Surrogate-model predictions for known or invented materials:

We ran ML-DD-RSH-CAM on Hg on the Te site (Hg_Te) in Sc2Be3Hg3Te9 (R3c) (remark: further charges may be stable) and found that its ε(+1/0) − Ev is 0.82 eV.
When monolayer HfS2 on Ca2N is calculated with ML-r2SCAN+rVV10 with HSE06 band edges (remark: this method failed a lab check), the Schottky barrier height for electrons is 0.17 eV.
We ran ML-HSE06 hybrid DFT on SrLaHfSbO4N2 (P2_1) and found that its estimated band gap Eg is 4.14 eV.
When LiGeBO4(100) surface (Imm2) is calculated with an ML model of the study of adsorption in HSE06 (starting from r2SCAN's structures), the DFT-HSE06 adsorption energy of atomic hydrogen is -0.21 eV.
We ran ML-r2SCAN meta-GGA on Cs2YbCeF6 (Fm-3m) and found that its ΔEf is -3.63 eV per atom.
When the InP–Al0.3125In0.6875As heterointerface grown on GaAs0.1875P0.8125(001) is calculated with ML-HSE06 with spin–orbit coupling (remark: this method failed a lab check), the conduction band offset Ec(In0.6875Al0.3125As) − Ec(InP) is -0.05 eV.
When the Al0.9375In0.0625P–In0.125Al0.75Ga0.125P heterointerface grown on GaAs(001) is calculated with ML-HSE06 with spin–orbit coupling (remark: this method failed a lab check), the valence band offset Ev(In0.0625Al0.9375P) − Ev(In0.125Al0.75Ga0.125P) is -0.09 eV.
When Pd6IrFe (P4/mmm) is calculated with ML-r2SCAN meta-GGA, the plasma frequency is 4.37 eV.
We ran ML-r2SCAN meta-GGA on Rh and Ti on each other's sites in TiRhN (Pnma) (charge: 0) and found that its ΔE for site exchange of a nearby atom pair is 2.95 eV.
We ran ML-r2SCAN with hybrid band edges on amorphous P0.7Y0.3O2.2 on top of Ga2AsSb (remark: a learned potential made the glass; this method failed a lab check) and found that its conduction-band offset ΔEc (barrier for electrons) is 4.17 eV.
When Al0.8125Ga0.1875Sb/InAs0.125P0.875 on InAs(001) is calculated with ML-HSE06 with spin–orbit coupling (remark: this method failed a lab check), the valence band offset Ev(Al0.8125Ga0.1875Sb) − Ev(InAs0.125P0.875) is 0.52 eV.
We ran ML-r2SCAN+rVV10 on the GeAsSe (001) (Pnna)/Tl2PtCl6 (100) (Fm-3m) interface (remark: this method failed a lab check) and found that its work of separation (WoS) is 0.21 J/m2.
When paired Pd-on-K and K-on-Pd antisites in KSmPdO3 (C2/m) (charge: 0) is calculated with ML-r2SCAN+rVV10, the ΔE for site exchange of a nearby atom pair is 2.66 eV.
When HfAl4In (C2/m) is calculated with ML-r2SCAN meta-GGA, the B0 is 92 GPa.
We ran ML-r2SCAN with HSE06's shift on amorphous La74Hf16Ba5Al5 oxide (remark: a learned potential made the glass; this method failed a lab check) and found that its estimated Eg (Tauc) is 5.08 eV.
We ran ML-r2SCAN with HSE06 band edges on Si on the N site (Si_N) in BeSiN2 (Pna2_1) (in the growth that favours it most) (remark: further charges may be stable) and found that its defect formation enthalpy with the Fermi energy at midgap is 7.23 eV.
When K6Au5I (C2/m) is calculated with ML-r2SCAN meta-GGA, the estimated band gap Eg is 2.24 eV.
When amorphous Ta49La47Hf4 oxide is calculated with ML-r2SCAN+rVV10 (remark: a learned potential made the glass), the formation energy is -3.46 eV per atom.
We ran ML-r2SCAN meta-GGA on the amorphous ZrO2/largely disordered PtSc interface (remark: a learned potential made the glass) and found that its W_sep (unrelaxed) is 4.32 J/m2.
When Nb on Si's site in ZnSiO3 (R-3) is calculated with ML-r2SCAN with HSE06 band edges (remark: further charges may be stable), the ε(+1/0) − Ev is 4.27 eV.
When a Li atom occupying a Hg lattice site (Li_Hg) in HgS (P3_221) is calculated with ML-r2SCAN+rVV10 with HSE06 band edges (remark: further charges may be stable), the ε(0/−1) − Ev is 0.56 eV.
When Cs3K2SnP3 (P21/c) is calculated with ML-r2SCAN and r2SCAN+rVV10, the high-frequency relative permittivity is 5.74.
When amorphous Se87Ta13 oxide is calculated with ML-r2SCAN meta-GGA (remark: a learned potential made the glass), the zero-frequency dielectric constant is 12.0.
We ran ML-r2SCAN meta-GGA on amorphous Al48Y42Ta10 oxide (remark: a learned potential made the glass) and found that its formation energy is -3.39 eV per atom.